Estimates, from a fitted model

# ML-estimated electron affinity EA [electronvolts]; ML-estimated melting point [kelvins]; ML-estimated bulk modulus [GPa]; ML-estimated Knoop hardness [GPa]
RbZrAgTe3 (space group P21/m) = 3.13, 1200, 26, 1.25
Ga1.49Sn0.51N2 = 4.18, 1800, 160, 14.0
Ru0.0067Ir0.6633S2 = 4.95, 1400, 120, 9.9
Li3NiSbS4 = 3.74, 1000, 37, 1.94
SiC6O11 = 2.74, 490, 16, 3.46
CH6NSnF3 = 2.39, 400, 16, 1.00
Sr2GeTe2S2 = 3.65, 1300, 35, 2.06
BaCu2GeO0.01Se3.99 = 3.68, 1100, 48, 2.61
KLiAlICl4 = 1.83, 570, 13, 0.75
Ge0.15C0.85 = 2.42, 1900, 300, 57
OH6NPbI3 = 3.06, 570, 14, 0.81
Cs2BeI4 = 1.13, 730, 11, 0.55
OsS1.9Se0.1 = 4.89, 1900, 210, 16.0
GeH6CNCl3 = 2.88, 360, 10, 0.84
Si0.2Te0.06Pb0.8Se0.94 = 3.88, 1000, 37, 0.92
CoSe5 (space group I4/mcm) = 4.28, 700, 32, 1.87
H5SnCAs2Br3 = 3.58, 440, 11, 1.11
Cd0.93Mg0.07O (space group P63mc) = 5.09, 1600, 110, 3.50
AlTb2S2BrCl4 = 3.06, 1000, 31, 1.85
Te0.06S0.94 = 3.79, 410, 11, 0.76
Ge0.73Sn0.3Te (space group Fm-3m, No. 225) = 4.23, 870, 37, 0.90
BaSnCu2O4 = 2.82, 1400, 80, 4.15
SnCNCl3F6 = 4.22, 290, 9, 0.91
GaAg2BTe4 = 3.75, 940, 49, 2.73
SnH5CI3P2 = 3.81, 490, 10, 1.31
YMoN3 = 3.64, 1700, 90, 7.7
AgPRb2 = 1.52, 890, 21, 1.06
Ba4SrYAgTe7 = 2.38, 1500, 36, 1.82
In2GaN3 (space group Cmc21) = 4.46, 1700, 150, 9.8
Sr3.63Gd0.37N3 (space group I-43d, No. 220) = 1.46, 1600, 64, 3.49
CaCuO6SbSr = 4.68, 1800, 140, 9.0